Estimates, from a fitted model

In AlFe<sub>2</sub>, ML-estimated hardness is 290 HV.